Estimates, from a fitted model

Columns: ML-estimated bulk modulus [gigapascals]; ML-estimated thermal conductivity k [W/mK]; ML-estimated rigidity modulus [GPa]; ML-estimated highest zone-center phonon frequency [cm⁻¹]; ML-estimated volume per atom V₀ [Å³]
RbSrCl3 | 21.9, 1.3, 11, 225, 33.1
Cd(CO)2 | 61, 3.0, 21, 1896, 12.92
TiRu2 | 247, 14, 77, 294, 14.60
rhodium monohydride | 224, 43, 71, 705, 8.08
CsTiC2O6 | 44.3, 2.3, 26, 1449, 13.87
Lu2O7Zr2 | 171, 1.8, 90, 801, 12.80
Si2.31Pt1.69 | 181, 32, 59, 405, 15.63
Be1.92Cu0.08SiO4 | 183, 14, 90, 1166, 8.98
Ce1.96Zr0.04C2.566 | 95, 3.0, 46, 984, 16.65
CuNiSe2 | 77, 9, 24, 244, 17.91
GdSi1.98Ge0.02 | 91, 21, 44, 406, 18.65
NaEuFe4Sb0.6As3.4 | 60, 2.0, 37, 314, 18.19
Ni2H6Ru | 138, 23, 60, 1401, 6.20
Cs0.747K0.083Fe1.72S2 | 25.9, 1.6, 14, 429, 23.9
NiH2TeO5 | 92, 4.3, 50, 2085, 9.57
Sr2Ca12Bi4P6O11 | 58, 2.3, 34, 649, 20.0